We used a machine-learned model to estimate what the named method would give for every value below; these are not calculations or measurements. Some random noise has been added.

The relaxed work of separation (impurity left on the energetically preferred surface) obtained with ML-estimated r2SCAN for the NiAl(110)/Si-ended 312 MAX-type Ti3SiC2(0001) boundary decorated with 5.6 atoms of N per square nanometre (remark: not checked against measurements) is 1.85 J/m2.
Evaluating the relaxed film-substrate work of separation for the Ru(0001)/O-ended PdCoO2(0001) (delafossite structure) boundary decorated with 4.2e14 atoms/cm² of C (remark: not checked against measurements) with ML-estimated r2SCAN gives about 2.4 J/m².
The ML-estimated r2SCAN result for the impurity-modified work of separation of Cu(001) on B-ended TiB2(0001) (aluminium diboride structure) with H impurities at 8.8e14 cm⁻² where the two meet (remark: not checked against measurements) is about 1.56 J/m².
System: Rh(001) deposited over Si at a coverage of 0.58 ML on delafossite-type PdCoO2(01-12) (remark: this method has passed no lab check, and failed one on pairs that react); functional: ML-estimated r2SCAN+rVV10; interfacial work of separation: 2.9 J/m2.
In this work, the work of separation after relaxation for the La(001)-on-B-ended TiB2(0001) (aluminium diboride structure) interface carrying N at a coverage of 1.29 ML (remark: not checked against measurements) at the ML-estimated r2SCAN level is 1.0 J/m2.
In ML-estimated r2SCAN+rVV10, the relaxed separation work associated with the Ir(111)/rock salt-type TiN(110) interface after the addition of 2.4e14 C atoms per square centimetre (remark: this method has passed no lab check, and failed one on pairs that react) is 3.60 J/m².
Estimated work of adhesion (energy per area to part the interface into relaxed surfaces, leaving the impurity where the energy is lower) for the Sb(0001)/Fe2P-type Pd2Si(11-21) stack with Al at a coverage of 1 ML between the layers (remark: this method has passed no lab check, and failed one on pairs that react) (ML-estimated r2SCAN+rVV10): about 1.10 J/m2.
[ML-estimated r2SCAN+rVV10] The relaxed work of separation (cost per unit area of detaching the film, with the impurity on the more favourable face) for the Rh(001)-on-SnO2(110) (rutile structure) interface carrying Cl at 0.77 monolayer coverage (remark: this method failed a lab check: a work of adhesion's change between two substrates) is 0.4 J/m².
According to ML-estimated r2SCAN+rVV10, the work of separation (relaxed separated slabs minus the joined interface, per unit area, with the impurity on its preferred side) for Sb(0001) bonded to B-ended aluminium diboride-type ZrB2(0001) with an amount of N equivalent to 1/4 ML in between (remark: this method has passed no lab check, and failed one on pairs that react) equals 1.05 J/m2.
As for Sb(0001) on corundum-type Al2O3(0001) with F at 9.5 atoms per nm² where the two meet (remark: this method failed a lab check: a work of adhesion's change between two substrates), the relaxed interfacial work of separation with ML-estimated r2SCAN+rVV10 comes out at about 1.24 J/m2.
Note that the ML-estimated r2SCAN relaxed interfacial work of separation for CuAu(101) on Ti-ended TiB2(0001) (aluminium diboride structure) with O impurities at 1.2e15 cm⁻² where the two meet (remark: not checked against measurements) is 0.17 J/m2.
In the ML-estimated r2SCAN+rVV10 description of a film of Bi(0001) on Ta2C(01-12) (anti-CdI2 structure) with 8.8 atoms of H per square nanometre at the interface (remark: this method has passed no lab check, and failed one on pairs that react), the relaxed adhesion energy (work per area to split the interface, minimized over which surface keeps the impurity) is 0.6 J/m².
For a film of Au(111) on scheelite-type SrMoO4(001) with 1.2e15 C atoms per square centimetre at the interface (remark: this method failed a lab check: a work of adhesion's change between two substrates), the film-substrate work of separation (including relaxation, with the impurity remaining on the surface where it is more stable) expected from ML-estimated r2SCAN+rVV10 is 0.5 J/m2.
